Surrogate-model predictions

According to estimated r²SCAN+rVV10, the ScNbO$_{4}$(110) [P2/c]/GdAlO$_{3}$(001) [Pnma] interface has an interface separation energy of 2.5 J/m². At the estimated r²SCAN+rVV10 level, the CdBr$_{2}$(0001) [P6$_{3}$mc] [4H polytype]/PbSb$_{2}$O$_{6}$(11$\bar{2}$0) [P$\bar{3}$1m] interface shows an interface separation energy of 0.2 J/m². According to estimated r²SCAN+rVV10, the LaRh$_{2}$(110) [Fd$\bar{3}$m]/B$_{6}$As(10$\bar{1}$1) [R$\bar{3}$m] interface (remark: this method failed a lab check: work of separation) has an interface separation energy of 3.7 J/m². According to estimated r²SCAN+rVV10, the Hf$_{3}$Ge$_{2}$(100) [P4/mbm]/Nb$_{3}$Se$_{4}$(10$\bar{1}$0) [P6$_{3}$/m] interface has an interface separation energy of 1.9 J/m². At the estimated r²SCAN+rVV10 level, Ta$_{2}$C(01$\bar{1}$2) (anti-CdI2 type) covered by Be(0001) (remark: this method has passed no lab check, and failed one on pairs that react) shows a work of interfacial separation per unit area of 3.5 J/m². According to estimated r²SCAN+rVV10, ZrO2-terminated BaZrO$_{3}$(001) (cubic perovskite type) covered by Mg(0001) (remark: this method failed a lab check: a work of adhesion's change between two substrates) has a work of interfacial separation per unit area of 0.7 J/m². At the estimated r²SCAN+rVV10 level, the SrHg(110) [Pm$\bar{3}$m]/CoGe$_{2}$(111) [Cmce] interface shows an interface separation energy of 1.8 J/m². According to estimated r²SCAN+rVV10, the HfC(100) [Fm$\bar{3}$m]/CaI$_{2}$(0001) [P$\bar{3}$m1] interface (remark: this method failed a lab check: work of separation) has an interface separation energy of 0.2 J/m².